These calculated values have been blurred a little, so none is exact

Crystal; Symmetry; System; Theory; Remark; Result
beta-Si3N4; -; nearest-neighbor pair of hafnium at a silicon site and a germanium atom occupying a silicon site; approximate HSE06; -; binding energy, neutral complex from neutral partners -0.15 eV
monoclinic HfO2; P21/c; S on O's site next to a vacancy of O; approximate HSE06; "S_O–v_O(+6) is lower with its parts further apart; S_O–v_O(+6) has rearranged away from the named sites; S_O–v_O(+6) may not be converged; the host may rearrange around S_O–v_O(+6); a level of S_O–v_O may be missing"; +6/+4 thermodynamic level below the CBM 5.66 eV
HfSiO4; I41/amd; Y_Hf-H_i pair; approximate HSE06; -; fixed-charge binding energy (q = +1) 0.25 eV
bulk 2H-MoS2; -; complex of oxygen substituting for sulfur and a titanium atom occupying a molybdenum site; approximate HSE06; -; fixed-charge binding energy for O_S(0) + Ti_Mo(-2) → O_S–Ti_Mo(-2) 0.31 eV
beta-Ga2O3; -; Be_Ga substitution next to Zn at a Ga site; approximate HSE06; "the host may rearrange around Be_Ga–Zn_Ga(+2); the host may rearrange around Be_Ga–Zn_Ga(+1)"; transition level above valence band (+2/+1) 0.9 eV
BAs; -; vacancy-assisted Zn on B sites (with V_B) in charge state -4, zinc-blende; approximate HSE06; "The guest and the vacancy have formal charges of one sign, so they may repel, and be kept together only by the definition; In r2SCAN a form with the empty site further from the guest, or the host further rearranged, lies up to 0.2 eV below the lowest compact form; The r2SCAN search in 216 sites also met a path whose top is at only about 3.1 eV"; hopping barrier for long-range diffusion (in all three dimensions) 3.63 eV
wurtzite GaN; -; Sn at a Ga site next to interstitial H; approximate HSE06; -; binding energy for all-neutral constituents 1.96 eV
hexagonal La2O3; -; substitutional N on the O sublattice; approximate HSE06; the host may rearrange around N_O(+2); thermodynamic +2/0 level above the valence band 2.28 eV
diamond cubic Si; Fd-3m; S occupying one Si site as a nearest neighbour of the S_Si substitutional defect; approximate HSE06; -; fixed-charge binding energy for S_Si(+1) + S_Si(+1) → S_Si–S_Si(+2) 2.23 eV
zinc-blende GaP; F-43m; 1NN complex of an interstitial H atom with the H_i defect; approximate HSE06; at or just beyond a band edge in HSE06; transition level above valence band (+2/0) 0.34 eV
4H-SiC; -; B on the Si sublattice next to B on the C sublattice; approximate HSE06; -; energy lowering upon pairing, B_C(0) + B_Si(-1) → B_C–B_Si(-1) 0.48 eV
MgO; Fm-3m; Mg-site Na with an adjacent Mg vacancy in the -3 charge state, rock-salt; approximate r2SCAN; The guest and the vacancy have formal charges of one sign, so they may repel, and be kept together only by the definition; migration barrier (in all three dimensions) 2.12 eV
zinc-blende CdTe; F-43m; 1NN complex of In occupying one Cd site with a vacancy left by a missing Te atom; approximate HSE06; -; E(+3/+1) − E_VBM 0.35 eV
alpha-quartz SiO2; -; C on the Si site next to an extra, interstitial K atom; approximate HSE06; "the host may rearrange around C_Si–K_i(-1); the host may rearrange around K_i(-1)"; charge-conserving binding energy for C_Si(0) + K_i(-1) → C_Si–K_i(-1) 2.63 eV
zinc-blende GaAs; -; As_Ga-Se_As complex; approximate HSE06; -; neutral complex dissociation energy 1.12 eV
orthorhombic Si2N2O; -; O atom occupying a N site next to O replacing a N atom; approximate HSE06; the host may rearrange around O_N–O_N(0); neutral-state association energy 2.2 eV
HfZrO4; Pc; Al_Hf-F_O complex, an ordered alloy; approximate HSE06; -; stabilization energy of the pair in Al_Hf(0) + F_O(+1) → Al_Hf–F_O(+1) 0.25 eV
sapphire (Al2O3); -; Si substituting for Al and N occupying one O site side by side; approximate HSE06; -; +3/+2 charge-state transition energy above the VBM 0.27 eV
zinc-blende SiGe; -; As at a site normally held by Si directly beside interstitial F, an ordered alloy; approximate HSE06; F_i can rearrange into a lower defect; neutral complex dissociation energy 1.28 eV
monoclinic ZrO2; P21/c; C in place of one O atom next to Nb on the Zr site; approximate HSE06; -; thermodynamic -1/-2 level above the valence band 4.32 eV
zinc-blende InP; F-43m; complex of O in place of one P atom and Se in place of one P atom; approximate HSE06; the host may rearrange around O_P–Se_P(0); position of the +2/0 level above the VBM 1.13 eV
BN; P63/mmc; interstitial F diffusion, hexagonal, charge -1; approximate HSE06; -; activation energy for migration (within the (0 0 1) plane) 0.99 eV
TiN; -; Nb_Ti bound to a nearest-neighbour Ti vacancy, rock-salt; approximate r2SCAN; -; diffusion barrier (in all three dimensions) 4.7 eV
WS2; P63/mmc; Mn migration by the interstitial mechanism, bulk 2H, charge +2, unpaired electrons: 5; approximate HSE06; -; migration barrier (within the (0 0 1) plane) 0.83 eV
diamond; -; Sn_C-Sn_C pair; approximate HSE06; Sn_C–Sn_C(-2) may not be converged; energy lowering upon pairing, Sn_C(0) + Sn_C(0) + 2 e⁻ → Sn_C–Sn_C(-2) -2.88 eV
bromellite (BeO); -; F at an O site beside B substituting for Be; approximate HSE06; B_Be–F_O can rearrange into a lower defect; transition level for -1/-2 relative to the VBM 7.52 eV
wurtzite AlN; -; Y_Al substitution; approximate HSE06; at or just beyond a band edge in HSE06; transition level above valence band (0/-1) 6.18 eV
2H-WSe2; P63/mmc; Cl substituting for Se next to a missing W atom; approximate HSE06; -; binding energy of the complex formed via Cl_Se(+1) + v_W(-2) → Cl_Se–v_W(-1) 1.78 eV
crystalline InGaZnO4, with Ga and Zn ordered in rows; -; Sn_In-V_In pair; approximate HSE06; the host may rearrange around Sn_In–v_In(+1); energy of the +1/-1 transition below the conduction band bottom 2.17 eV
bixbyite In2O3; -; C at an O site next to a Hf atom occupying an In site; approximate HSE06; C_O–Hf_In(+2) has rearranged away from the named sites; energy of the +2/0 transition above the valence band top 2.14 eV